Source of all values: a machine-learned model estimating the named method's output, not calculations or measurements. Some random noise has been added.

With the ML-HSE06 functional, the binding energy (positive if they attract) (between neutral defects) for Bi on Y's site next to interstitial C in cubic Y2O3 (Ia-3) works out to about 3.04 eV.
Note on Pt on Cu's site next to interstitial Cl in Cu2O (Pn-3m): pair binding energy (energy released on pairing) for neutral pair from neutral constituents with ML-HSE06 is about 1.53 eV.
When the Fe-on-W substitution immediately neighbouring Sb at a site normally held by W in WSe2 monolayer is treated with ML-HSE06, the defect-pair binding energy (all species neutral, positive for attraction) is 1.1 eV.
With ML-HSE06, the binding energy of the complex (neutral pair from neutral constituents, isolated defects minus complex) for Br on As's site next to Co on Ga's site in CuAu-I ordered InGaAs2 (P-4m2, an ordered alloy) is 0.8 eV.
ML-HSE06 | a Cu–Mn defect pair (CuSi–MnSi) in HfSiO4 (hafnium orthosilicate) (I41/amd) | Eb (isolated defects minus complex) for neutral pair from neutral constituents | 1.47 eV
System: the Fe–Se complex (Feᵢ–Se_O) in alpha-aluminum oxide (R-3c); functional: ML-HSE06; pairing energy (neutral defects, positive if bound): about -0.4 eV.
We report the ML-HSE06 binding energy of the complex (> 0 is attractive) for neutral pair from neutral constituents for a nearest-neighbor Na_i–Ge_Hf pair in monoclinic ordered Hf0.5Zr0.5O2 (No. 7, compositionally ordered alloy) as 1.75 eV.
ML-HSE06 puts the Eb for neutral pair from neutral constituents (positive if bound) for Sn on B's site next to interstitial Ti in cubic BAs (F-43m) at about -0.4 eV.
This section concerns P on C's site next to interstitial F in C (Fd-3m), whose binding energy Eb (energy cost of separating the pair) for neutral pair from neutral constituents in ML-HSE06 is 4.1 eV.
The ML-HSE06 number for the binding energy E_b (energy released on pairing) for neutral pair from neutral constituents of the complex formed by O at an interstitial site and substitutional S in cubic diamond (carbon) is 3.7 eV.
Entry for interstitial B next to interstitial Nb in tetragonal SrTiO3 (I4/mcm): ML-HSE06 association energy (isolated defects minus complex) for neutral pair from neutral constituents = -0.51 eV.
For the neutral-pair binding energy (positive when the pair is more stable than its separate neutral parts) for Sb substituting for Mo adjacent to an adsorbed O atom in MoTe2 monolayer, the ML-HSE06 value is 1.0 eV.
